| crystal | space group | case | method | remark | result |
|---|---|---|---|---|---|
| Cd in Pt at 600 K | - | - | ML-DFT-r2SCAN | - | segregation free energy at grain boundaries (ΔF_seg) -0.20 eV |
| Ge3SiO8 | P3_221 | O vacancy migration, ion charge: -2, path: the easiest | ML-r2SCAN on a learned potential's paths | - | barrier height for migration 0.93 eV |
| ReO3-type ScF3(100) deposited on tetragonal ZnSnP2(101) | - | - | ML-r2SCAN+rVV10 | this method failed a lab check | work of interfacial separation 0.49 J/m² |
| 1L PtS2 in contact with Ag(110) | - | - | ML-r2SCAN+rVV10 | - | unrelaxed work of separation W_sep 0.93 J/m² |
| TaTi26Nb6Ni2Sn | P4/mmm | - | ML-DFT-r2SCAN | - | rigidity modulus 36.7 GPa |
| AuIrF7 | Pnma | - | ML-DFT-HSE06 | - | high-frequency dielectric constant 3.17 |
| CuNi2S4 | Cmmm | - | ML-DFT-r2SCAN | - | estimated bandgap energy 0.00 eV |
| LaMgGeSi | P4/nmm | - | ML-DFT-r2SCAN | - | ωp 3.73 eV |